Surrogate-model predictions for real and hypothetical materials (not calculations)

| crystal | symmetry | system | theory | result |
|---|---|---|---|---|
| AlSnTaO6 | Pnc2 | at 300 K | ML-r2SCAN+U | lattice contribution to thermal conductivity in the isotopically pure limit 11.5 W/m-K |
| CaCrBO4 | Pnma | at 300 K | ML-r2SCAN+U | lattice contribution to thermal conductivity in the isotopically pure limit 12.4 W/m-K |
| Ba2SrRuH6O | P4/mbm | at 300 K | ML-r2SCAN | lattice contribution to thermal conductivity in the isotopically pure limit 3.6 W/m-K |
| Ba<sub>2</sub>Sc<sub>6</sub>TiSe<sub>8</sub>S<sub>5</sub> | I4/mmm, No. 139 | T = 300 K | ML-r2SCAN+rVV10 | lattice contribution to thermal conductivity in the isotopically pure limit 1.62 W/m-K |
| HgTeS<sub>3</sub> | P2<sub>1</sub>, No. 4 | temperature: 300 | ML-r2SCAN | average lattice thermal conductivity κ<sub>L</sub> at 300 K without isotope scattering (Boltzmann transport equation, r2SCAN) 0.57 W/m-K |
| aluminium trifluoride | R-3c, No. 167 | T = 300 K | ML-r2SCAN | lattice contribution to thermal conductivity in the isotopically pure limit 21.4 W/m-K |
| Ag<sub>2</sub>GaAlSe<sub>4</sub> | I-4, No. 82 | - | ML-r2SCAN+rVV10 | average lattice thermal conductivity κ<sub>L</sub> at 300 K without isotope scattering (Boltzmann transport equation, r2SCAN) 0.64 W/m-K |
| AgCu2AsS4 | I-4 | at 300 K | ML-r2SCAN+rVV10 | lattice contribution to thermal conductivity in the isotopically pure limit 1.10 W/m-K |
| Sr<sub>2</sub>LaIrS<sub>6</sub> | R-3, No. 148 | T = 300 K | ML-r2SCAN | lattice contribution to thermal conductivity in the isotopically pure limit 0.86 W/m-K |
| NaRhO<sub>2</sub> | R-3m, No. 166 | T = 300 K | ML-r2SCAN | lattice contribution to thermal conductivity in the isotopically pure limit 34 W/m-K |
| CrNbVO<sub>6</sub> | P312, No. 149 | - | ML-r2SCAN | average lattice thermal conductivity κ<sub>L</sub> at 300 K without isotope scattering (Boltzmann transport equation, r2SCAN) 7.4 W/m-K |
| BaMg<sub>2</sub>Sb<sub>2</sub> | P-3m1, No. 164 | T = 300 K | ML-r2SCAN+rVV10 | lattice contribution to thermal conductivity in the isotopically pure limit 7.4 W/m-K |
| BaSi<sub>6</sub>N<sub>8</sub> | Imm2, No. 44 | T = 300 K | ML-r2SCAN | lattice contribution to thermal conductivity in the isotopically pure limit 23.8 W/m-K |
| MgHf2O5 | C2/m | at 300 K | ML-r2SCAN | lattice contribution to thermal conductivity in the isotopically pure limit 6.0 W/m-K |
| Ba2Li3GdAsAt7 | R-3m | temperature: 300 | ML-r2SCAN+rVV10 | average lattice thermal conductivity κ<sub>L</sub> at 300 K without isotope scattering (Boltzmann transport equation, r2SCAN) 0.64 W/m-K |
| Na5Li10As3P2 | Pnma | temperature: 300 | ML-r2SCAN+rVV10 | average lattice thermal conductivity κ<sub>L</sub> at 300 K without isotope scattering (Boltzmann transport equation, r2SCAN) 1.31 W/m-K |